Machine-learning estimates, not calculations

diamond cubic elemental silicon (Fd-3m), vanadium in an interstitial position next to substitutional S by ML-DFT-HSE06 → binding energy (positive if they attract) (S_Si(0) + vanadium_i(0) → S_Si–vanadium_i(0)) 1.65 eV
polar orthorhombic HfO2, complex of W at a Hf site and a vacancy on the O site by ML-estimated HSE06 (remark: shallow levels aren't counted) → position of the +2/+1 level above the VBM 3.47 eV
bixbyite Sc2O3, complex of copper substituting for scandium and manganese substituting for scandium by surrogate HSE06 → stabilization energy of the pair in Cu_Sc(0) + Mn_Sc(+1) → Cu_Sc–Mn_Sc(+1) 0.57 eV
Ga2O3 (C2/m), Mo migration by the interstitial mechanism, β-phase, charge +6 by estimated HSE06 → migration barrier 1.71 eV
cubic In2O3, complex of substitutional Si on the In site and As substituting for O at nearest-neighbour separation by ML-predicted HSE06 → binding energy with pair and constituents neutral 1.99 eV
ZnTe (F-43m), vacancy-mediated W_Zn (V_Zn partner) with charge -1, zinc-blende by ML-HSE06 → migration barrier 1.85 eV
wurtzite GaN, 1NN complex of substitutional W on the Ga site with a single La atom replacing Ga by ML-HSE06 → binding energy for E_F pinned at the valence band's top 0.07 eV
bulk hexagonal BN, F on N's site next to interstitial Cu by ML-HSE06 → reaction energy gain for F_N(0) + Cu_i(+1) → F_N–Cu_i(+1) 1.64 eV
ZrO2 (P42/nmc), migration of interstitial Pd, tetragonal, charge 0 by ML-estimated r2SCAN → rate-limiting migration barrier 1.23 eV
rutile SnO2, Mo atom at an interstitial site, q = +2 by estimated HSE06 → diffusion barrier 1.27 eV
HfSiO4 (I41/amd), nearest-neighbour configuration of substitutional B on the Hf site and the Mn_Hf substitutional defect by ML-HSE06 → charge-neutral pair binding energy 1.04 eV
anatase TiO2 (I41/amd), N on O's site next to P on Ti's site by estimated HSE06 → binding energy associated with N_O(-1) + P_Ti(+1) → N_O–P_Ti(0) 0.62 eV